Learned estimates of DFT results for possibly hypothetical materials (not simulated directly).

| Crystal | Space group | Theory | Imaginary part of the interband dielectric function at 1 eV |
|---|---|---|---|
| NiCu2In8 | C2/m | ML-r2SCAN | 66 |
| Au3Rh4Sn4 | I-43m | ML-r2SCAN | 31.5 |
| Ca2ZnRh3Ge4 | P-4m2 | ML-r2SCAN | 37.2 |
| NbW2Mo8 | C2/m | ML-r2SCAN | 28.1 |
| Sc6Cu5Sn14Au2 | P-62m | ML-r2SCAN | 51.3 |
| La2MgPt9 | P6_3cm | ML-r2SCAN | 40.1 |
| Ca5AuRh2 | I4/mcm | ML-r2SCAN | 29.5 |
| Cu2RuSe4 | P-1 | ML-r2SCAN | 20.9 |
| V4CrPt5 | Pbam | ML-r2SCAN | 41.5 |
| ScSb3 | C2/m | ML-r2SCAN+rVV10 | 34.9 |
| KNaMg2Zn15 | P-4m2 | ML-r2SCAN | 54.4 |
| LaPtGa | P3m1 | ML-r2SCAN | 36.6 |
| BaPt4Al6 | P-6m2 | ML-r2SCAN | 44.2 |
| AgFe3Co4 | R-3m | ML-r2SCAN | 24.8 |
| Ca3LaGa2Co2Si2B | P4mm | ML-r2SCAN | 27.1 |
| Pt8Mg2S | P4/mmm | ML-r2SCAN | 46.9 |
| WMoNiP3 | C2/m | ML-r2SCAN | 32.3 |
| Sc2Rh3Ga | R-3m | ML-r2SCAN | 37.2 |
| Mn3IrGa5 | Fmm2 | ML-r2SCAN | 35.8 |
| Mg9Ge7 | Pm-3m | ML-r2SCAN | 28.3 |
| CaPt4Zn2Al | P-3m1 | ML-r2SCAN | 31.3 |
| Ba5SrCa2 | Pmc2_1 | ML-r2SCAN | 27.0 |
| NbCrMnAl | F-43m | ML-r2SCAN | 26.6 |
| RhFe3Al2 | Cmmm | ML-r2SCAN | 35.0 |